Surrogate-model predictions for known or invented materials:

amorphous 89.5SiO₂·10.5Al₂O₃
functional: ML-r2SCAN
remark: a learned potential made the glass
energy of formation (E_form): -2.93 eV/atom

Sr2CuAu (P21/m), (110) surface
functional: ML-r2SCAN
vacuum work function: 2.48 eV

Fe15O16 (C2/m), (001) surface, from the bulk band edges
functional: ML-r²SCAN+U
ionisation energy: 4.46 eV

rhombohedral Fe₃Ni₅IrN₃ (#160)
functional: ML-r2SCAN
plasma frequency: 2.80 eV

tetragonal PbClF(001)/cubic Cs₂SnCl₆(111) heterojunction
functional: ML-r²SCAN+rVV10 with HSE06 band edges
VBO (film relative to the substrate): -0.07 eV

AgTaO₃/Ba₀.₅Sr₀.₅HfO₃ interface, pseudomorphic on LaScO₃(001)
functional: an ML model of a dielectric-dependent hybrid+SOC
remark: this method failed a lab check
VBO (first layer relative to the second layer): 0.99 eV

rhombohedral Hf₅Ta₁₄VCr₂Sn₄ (#166)
functional: ML-r2SCAN
E_form: -0.06 eV/atom

tetragonal Li₈N₂Te (#109), point defect Nᵢ
functional: ML-r²SCAN with HSE06 band edges
remark: further charges may be stable
acceptor level (−/0) above Ev: 2.15 eV